crystal; space group; case; functional; remark; (+1/0) thermodynamic transition level above the valence band edge [eV]
CsLaTa2O7; Pmc21, no. 26; lanthanum-on-cesium antisite defect (La_Cs); ML-r2SCAN with HSE06 band edges; further charges may be stable; 4.2
CaMgB14; Imma, no. 74; beryllium on the boron site (Be_B); ML-DD-RSH-CAM; further charges may be stable; 0.1
Hf3ZrS8; R-3m; W on Zr's site; ML-r2SCAN+rVV10 with HSE06 band edges; further charges may be stable; 1.0
RbNa2BO3; Pmmn; La on Na's site; ML-DD-RSH-CAM; further charges may be stable; 6.9
ordered Cu3Ta0.5Nb0.5Se4; F-43m, no. 216; nickel on the niobium site (Ni_Nb); ML-HSE06 hybrid DFT; further charges may be stable; 0.1
barium fluorozirconate; Cmme, no. 67; oxygen on the fluorine site (O_F); ML-r2SCAN with HSE06 band edges; further charges may be stable; 2.3
ordered Zn0.45Hg0.55Te0.6Se0.1S0.3; P-1, no. 2; native zinc interstitial (Zn_i); ML-r2SCAN with HSE06 band edges; further charges may be stable; 0.8
Ba4As2O; I4/mmm; interstitial Ba; ML-HSE06 hybrid DFT; further charges may be stable; 1.4